Compound, Space group, Case, Theory, Remark, Result
V3Ge on AlN(0001), -, -, ML-r²SCAN, -, interfacial energy γ 2.4 J m-2
SrRuSn3, No. 223, -, ML-r²SCAN, -, elastic shear modulus 30 GPa
MgPdF6, R-3, -, ML-r2SCAN and HSE06, -, optical permittivity ε_opt 2.6
tin disulfide monolayer in contact with bismuth(01-12), -, -, ML-r2SCAN+rVV10, -, work of separation without relaxation 0.3 J m-2
amorphous SiO2–HfO2 dielectric stack incorporating a layer of Pb–Sr–O with cation fractions of 50% Pb and 50% Sr, -, -, ML-r²SCAN, a learned potential made the glass; this method failed a lab check; the HfO2 is largely crystalline, threshold voltage shift ΔVth -1.10 V
Ra2Li4SiO6, No. 52, -, ML-r²SCAN, -, mean κ_lat at 300 K with no phonon–isotope scattering (r2SCAN phonon BTE) 1.8 W/mK
Mn5V3Zn2Ga10Fe20, No. 166, -, ML-r²SCAN, -, predicted energy gap 0.0 eV
Lu3NbIn2Cu2Ag2S12, P-1, -, ML-r²SCAN, -, predicted energy gap 0.6 eV
a-Ta0.83Zr0.13Ba0.04O2.375, -, -, ML-r2SCAN+rVV10, a learned potential made the glass, modulus of elasticity 93 GPa
orthorhombic strontium zirconate (010)/cubic strontium telluride (100), -, -, ML-r2SCAN+rVV10 with HSE06 band edges, -, valence band step from SrTe to SrZrO3 -3.1 eV
KRbLi4S3, No. 99, -, ML-r²SCAN, -, elastic shear modulus 20 GPa
RaTiF6, R-3m, -, ML-r²SCAN, -, conduction-band effective mass 15 m_e
HfAl4Ge2Au2O15, No. 8, "Al and Ge on each other's sites, charge: 0", ML-r²SCAN, -, close anti-site pair energy -0.1 eV
In0.75Ga0.25Sb/InSb on InSb(110), -, -, ML-HSE06 + SOC, this method failed a lab check, conduction band step from In0.75Ga0.25Sb to InSb 0.2 eV
amorphous Al0.7Ga0.3O1.29N0.14 on GaN, -, -, ML-r2SCAN with hybrid band edges, a learned potential made the glass; this method failed a lab check, conduction band step from GaN to Al0.7Ga0.3O1.29N0.14 1.6 eV
HfTi2Cd2AgS8, No. 36, -, ML-r²SCAN, -, plasma energy ħω_p 0.7 eV
Li4Sr4Sb3As, No. 194, -, ML-HSE06, -, predicted energy gap 1.4 eV
hexagonal Hf5Si3(10-10)/tetragonal barium titanate (210) Schottky contact, -, -, ML-r2SCAN+rVV10 with HSE06 band edges, this method failed a lab check, Schottky barrier Φn 0.0 eV
a-Y0.36Nb0.24Hf0.22Al0.18O1.85, -, -, ML-r2SCAN with HSE06's shift, a learned potential made the glass; this method failed a lab check, predicted Tauc-plot optical bandgap 4.5 eV
lead(111) in contact with diplatinum silicide (101) (ThH2 type), -, -, ML-r2SCAN+rVV10, this method failed a lab check, work of interfacial separation per unit area 1.7 J m-2
ZnCd7Te8, No. 216, "Cd_i, at the chemical potential limit most favorable to the defect", ML-r2SCAN+rVV10 with HSE06 band edges, further charges may be stable, E_form (EF at midgap) 1.1 eV
La2Pt6As, C2/m, -, ML-r²SCAN, -, elastic shear modulus 47 GPa
Mn2Pd6P, No. 123, -, ML-r²SCAN, -, E_form -0.5 eV atom⁻¹
silicon(110)–titanium aluminide interface, -, -, ML-r2SCAN with HSE06 band edges, this method failed a lab check, Schottky barrier Φn 0.3 eV